Surrogate-model predictions

estimated r²SCAN+rVV10 run on P-3m1 Ho2O2Se(0001) on I4/mmm Bi2O2Se(112) finished: ideal work of separation = 0.66 J m-2
estimated r²SCAN+rVV10 run on I4/mcm Nb5Ge3(110) on Imm2 Cu2SnTe3(121) finished: ideal work of separation = 2.68 J m-2
estimated r²SCAN+rVV10 run on I4/mmm TiGa3(001)/Fd-3m Ca2Ta2O7(100) junction (remark: this method failed a lab check: work of separation) finished: ideal work of separation = 0.96 J m-2
estimated r²SCAN+rVV10 run on Pmmn TaNi3(010) on Pnma TiSi(210) finished: ideal work of separation = 4.29 J m-2
estimated r²SCAN+rVV10 run on I4/mmm Gd2BiO2(103)/P4/mmm MnIr(110) junction finished: ideal work of separation = 2.32 J m-2
estimated r²SCAN+rVV10 run on P6/mmm ThIr5(0001)/P42/mnm IrO2(110) junction finished: ideal work of separation = 3.43 J m-2
estimated r²SCAN+rVV10 run on I41/amd CaCrO4(110)/P42/mmc PtS(110) junction finished: ideal work of separation = 0.6 J m-2
estimated r²SCAN+rVV10 run on R-3c LaCuO3(10-14)/Fm-3m Cu(110) junction finished: ideal work of separation = 2.32 J m-2
estimated r²SCAN+rVV10 run on P-6m2 LiPd(10-10)/Pmmn Cu3Sn(001) junction finished: ideal work of separation = 2.95 J m-2
estimated r²SCAN+rVV10 run on Pm-3n V3Sn(100) on Fddd TiSi2(111) finished: ideal work of separation = 3.62 J m-2
estimated r²SCAN+rVV10 run on P6/mmm YCo5(0001)/Im-3m Nb(110) junction finished: ideal work of separation = 4.4 J m-2
estimated r²SCAN+rVV10 run on Fm-3m TbAs(100)/P42/mnm SnO2(110) junction (remark: this method failed a lab check: work of separation) finished: ideal work of separation = 1.41 J m-2